# Values estimated by a neural network

crystal  functional  Schottky barrier height for electrons [eV]
Sb(0001) in contact with Sc2O3(110)  ML-r2SCAN+rVV10 with HSE06 band edges  3.2
Pd(111) in contact with BaO-terminated BaZrO3(001)  ML-r2SCAN+rVV10 with HSE06 band edges  2.5